Machine-learning estimates, not calculations

[surrogate HSE06] polar orthorhombic HfO2, P on O's site next to Zr on Hf's site (remark: shallow levels aren't counted): +3/+1 level, VBM-referenced = 2.4 eV